Estimates, from a fitted model

Each compound, then its ML-estimated highest phonon frequency [cm⁻¹]
calcium hafnium nitride Ca11Hf2N10 = 655
Be3Ba2Si2N6 = 1026
beryllium iron hydride Be2FeH6 = 2282
KBr0.56Cl0.44 = 148
potassium zinc oxide K2ZnO2 = 569
barium indium cobalt oxide BaIn2CoO5 = 678
Zn0.98Ti0.02O2H2 = 3335
iridium oxide IrO6 = 1088
BaCaH4 = 1137
Mg-Ag compound Mg0.96Ag0.04 = 272
Ni2ZrF8 = 640
NaCBrO = 1756
Hf0.4Zr0.6SiTe4 = 388
V1.1S0.29Te1.71 = 335
Ca3GeH2 = 781
Mg2SiSe4 = 449